Surrogate-model predictions

Crystal & Method & Separation work [J/m2] \\
\hline
BaGeF$_6$(01$\bar{1}$2) (R$\bar{3}$m) on a ZnSe(110) (F$\bar{4}$3m) substrate & estimated r²SCAN+rVV10 & 0.36 \\